Predictions of a model fitted to DFT for materials that may not exist

We ran ML-RPBE on TiCu6Zn6 (051) (Immm, No. 71) and found that its Ead of N using RPBE is -0.90 eV.
We ran ML-DFT-r2SCAN on the (100) surface of Zr2WSi3 (Amm2) and found that its hydrogen adsorption energy calculated with the r²SCAN functional is -0.61 eV.
When Ba2NiPd2PtCs2In2 (11-2) (Pm, No. 6) is calculated with ML-RPBE, the Ead of O using RPBE is -0.49 eV.
We ran ML-RPBE on Cr4V3WSi16 (311) (P222, No. 16) and found that its Ead of H using RPBE is -0.17 eV.
When CsAlSi7Te12 (1-10) (P1, No. 1) is calculated with ML-BEEF-vdW, on RPBE's structures, the adsorption energy ΔE_H calculated with the BEEF-vdW functional is 0.16 eV.
When the (001) surface of NbPd12Ga3 (P4/mmm) is calculated with ML-DFT-r2SCAN, the *H2O adsorption energy ΔE from r2SCAN is -0.40 eV.
We ran ML-RPBE on RbBeCd3Ag3Te6 (0001) (R-3m, No. 166) and found that its Ead of H using RPBE is 1.25 eV.
When LaGeSi (001) (Pnma, No. 62) is calculated with an ML model of the study of adsorption in HSE06 (starting from r2SCAN's structures), the H adsorption energy (HSE06) is -0.11 eV.
We ran ML-RPBE on the (100) surface of ScFe4Al (F-43m) and found that its Ead of H using RPBE is -0.59 eV.
When SrZnSb2 (001) (Pnma, No. 62) is calculated with ML-RPBE, the Ead of C using RPBE is 4.14 eV.
We ran an ML model of the study of adsorption in HSE06+D4 (starting from r2SCAN's structures) on the (0001) surface of Y11In15FeCo4Ir (R3m) and found that its HSE06-D4 Ead of Cl is -2.56 eV.
When Ca2Pt3Ge2 (110) (C2/m, No. 12) is calculated with an ML model of the study of adsorption in HSE06 (starting from r2SCAN's structures), the E_ads of CO (HSE06) is -1.32 eV.
We ran ML-DFT-r2SCAN on Ir2TiGa (110) (Fm-3m, No. 225) and found that its hydrogen adsorption energy calculated with the r²SCAN functional is -0.78 eV.
When LaHfN2 (10-14) (R-3m, No. 166) is calculated with an ML model of the study of adsorption in HSE06 (starting from r2SCAN's structures), the H adsorption energy (HSE06) is -0.33 eV.
When the (111) surface of Y4BiSe2 (Cmcm) is calculated with ML-RPBE, the Ead of S using RPBE is -3.44 eV.
When YPd6ThSe4S4 (100) (P2/m, No. 10) is calculated with an ML model of the study of adsorption in HSE06+D4 (starting from r2SCAN's structures), the ΔE_ads(CO) at the HSE06-D4 level is -1.38 eV.
When Zr3ScN4 (110) (Pm-3m, No. 221) is calculated with an ML model of the study of adsorption in HSE06 (starting from r2SCAN's structures), the S adsorption energy (HSE06) is -1.93 eV.
When Ca3Pt4Si4 (010) (Immm, No. 71) is calculated with ML-RPBE, the Ead of H using RPBE is -0.32 eV.
We ran ML-RPBE on Li2SrSiSe4 (101) (I-42m, No. 121) and found that its Ead of C using RPBE is 4.74 eV.
When Cu3Cr3Te8 (10-14) (R-3m, No. 166) is calculated with ML-DFT-r2SCAN, the hydrogen adsorption energy calculated with the r²SCAN functional is 0.12 eV.
We ran ML-DFT-r2SCAN on PdAg2Bi (210) (F-43m, No. 216) and found that its hydrogen adsorption energy calculated with the r²SCAN functional is 0.01 eV.
When the (110) surface of BaAg6Si2 (P4/mmm) is calculated with ML-RPBE, the adsorption energy of CO calculated with the RPBE functional is -0.57 eV.
We ran ML-RPBE on Sr2Au2Bi (001) (Cmmm, No. 65) and found that its Ead of H using RPBE is -0.06 eV.
When the (010) surface of LaMgNiIn3 (Pnnm) is calculated with an ML model of the study of adsorption in HSE06+D4 (starting from r2SCAN's structures), the ΔE_ads(CO) at the HSE06-D4 level is -1.39 eV.